# Machine-learning estimates for materials that may not exist

ML-r2SCAN+rVV10 predicts that CdBAlTe4 in P1 has a ΔHf of -0.3 eV/atom.
ML-r2SCAN gives the (301) surface of TiMo4Si3 in I4/mcm an electron work function of 4.3 eV.
ML-r2SCAN gives Cu3GaIn6Ni27Zr3 in I4/mmm a G-modulus of 74 GPa.
ML-r2SCAN+rVV10 predicts that a-SnO2-ZnO-Al2O3-In2O3 (34.8 mol% ZnO, 9 mol% Al2O3 and 3.4 mol% In2O3, balance SnO2) (remark: a learned potential made the glass) has an energy of formation from the elements of -1.9 eV/atom.
ML-r2SCAN+rVV10 gives amorphous Hf77Sr23 oxide (remark: a learned potential made the glass) an elastic modulus (E) of 117 GPa.
ML-r2SCAN+U predicts that the (11-3) surface plane of AgGaO8S2 in C2/m (from the bulk band edges) has an E_vac − E_VBM of 7.7 eV.
an ML model of the study of adsorption in HSE06 (starting from r2SCAN's structures) gives the (201) surface plane of K3O3Sb in P2_13 a ΔE_ads(OH) at the HSE06 level of 0.4 eV.
ML-r2SCAN predicts that the Sc-In-Ga-Ag compound Sc5In2Ga2Ag in P4/mmm has a Drude plasma frequency of 3.1 eV.
an ML model of a dielectric-dependent hybrid + SOC predicts that a KNbO3/AgNbO3 heterostructure (substrate: PbHfO3(001)) (remark: this method failed a lab check) has a valence-band edge of KNbO3 above that of AgNbO3 of -0.4 eV.
ML-r2SCAN+rVV10 gives 2L-LaS3 (remark: this method failed a lab check) a work of separation W_sep of 0.30 J/m^2.
ML-r2SCAN gives the Ir-Ti-Ag compound Ir5Ti4Ag2 in P-1 a ΔHf of -0.6 eV/atom.
ML-r2SCAN predicts that SbO(TaO4) in C2/c has a static relative permittivity of 23.
ML-r2SCAN predicts that the Sr-Pd-Ag compound SrPd6Ag6 in Immm has an estimated energy gap of 0.0 eV.
ML-r2SCAN predicts that amorphous Ta2O5-doped GeO2 (16.3 mol% Ta2O5) (remark: a learned potential made the glass) has an estimated gap with tail states of 3.9 eV.
ML-r2SCAN gives stannite BeCu2S4Sn an ε∞ of 9.
ML-r2SCAN predicts that Al4PtRuTe2 in R-3m has a Drude plasma frequency of 3.4 eV.